# Predictions of a model fitted to DFT for known or invented materials (not calculations)

When Ir2PdIn3 in Cmmm, orthorhombic is calculated with ML-r2SCAN, the shear modulus G is 55 GPa.

When F4RuCr2 in I4/mmm, tetragonal is calculated with ML-r2SCAN, the shear modulus G is 26 GPa.

When MnNiSb2 in P-3m1, trigonal is calculated with ML-r2SCAN, the shear modulus G is 43 GPa.

We ran ML-r2SCAN on MnWO4 in P4/nbm, tetragonal and found that its shear modulus G is 53 GPa.

We ran ML-r2SCAN on PAsGeO5 in Pnma and found that its shear modulus G is 19 GPa.

We ran ML-r2SCAN on Y2SiSe in R-3m, rhombohedral and found that its shear modulus G is 46 GPa.

When SnPtO2(OH)2 in P-1, triclinic is calculated with ML-r2SCAN, the shear modulus G is 40 GPa.

When CaGe2F6 in P-1, triclinic is calculated with ML-r²SCAN+rVV10, the shear modulus G is 15 GPa.

When Rb16UTaNi7O20 in I4/mmm, tetragonal is calculated with ML-r²SCAN+U, the shear modulus G is 17 GPa.

When KCO2N3 in P2_1/c, monoclinic is calculated with ML-r2SCAN, the shear modulus G is 6 GPa.

We ran ML-r2SCAN on Sc4TiN4 in R-3m and found that its shear modulus G is 100 GPa.

When MnFeNi4Rh2 in P4mm, tetragonal is calculated with ML-r2SCAN, the shear modulus G is 96 GPa.

We ran ML-r2SCAN on Y2Rh3Zn in R-3m and found that its shear modulus G is 48 GPa.

We ran ML-r2SCAN on PuScVS4 in P2_1/c, monoclinic and found that its shear modulus G is 44 GPa.

We ran ML-r2SCAN on Ba2LaYPd4 in Pm, monoclinic and found that its shear modulus G is 17 GPa.

When K2MgBeP2 in C2/m is calculated with ML-PBEsol, the shear modulus G is 15 GPa.

When AuAs3Te4 in I4/mmm is calculated with ML-r²SCAN+rVV10, the shear modulus G is 25 GPa.

When Pb3WO6 in C2 is calculated with ML-r²SCAN+rVV10, the shear modulus G is 21 GPa.

We ran ML-r²SCAN+rVV10 on Hf3Cd3O in Ama2, orthorhombic and found that its shear modulus G is 57 GPa.

We ran ML-r2SCAN on Sc2VN3 in P6_3/mmc, hexagonal and found that its shear modulus G is 175 GPa.

We ran ML-r2SCAN on SiCoAl5 in Cmcm and found that its shear modulus G is 63 GPa.

We ran ML-r2SCAN on Sc6Zn15Ru11Rh3 in Amm2, orthorhombic and found that its shear modulus G is 55 GPa.

We ran ML-r2SCAN on Ca2Hf2Ta4Si2Ru in I4mm, tetragonal and found that its shear modulus G is 48 GPa.

We ran ML-r2SCAN on MgRu2Pd2 in P4/mbm and found that its shear modulus G is 72 GPa.

When ZnMn4O6 in P4/ncc, tetragonal is calculated with ML-r²SCAN+U, the shear modulus G is 47 GPa.

We ran ML-r2SCAN on TaSnSi in I4_1/amd, tetragonal and found that its shear modulus G is 99 GPa.

We ran ML-r2SCAN on TlInGe6N6 in I4/mmm, tetragonal and found that its shear modulus G is 47 GPa.

We ran ML-r²SCAN+U on Ti4Nb3VZnO13 in P-3m1, trigonal and found that its shear modulus G is 70 GPa.

We ran ML-r²SCAN+U+rVV10 on TaNb3VP3O20 in Cc, monoclinic and found that its shear modulus G is 55 GPa.

We ran ML-r²SCAN+rVV10 on NaMg2InTe4 in P-42_1c, tetragonal and found that its shear modulus G is 9 GPa.

We ran ML-r2SCAN on Au5Al4 in Immm and found that its shear modulus G is 33 GPa.

When MnTeS in R3m, rhombohedral is calculated with ML-r²SCAN+rVV10, the shear modulus G is 16 GPa.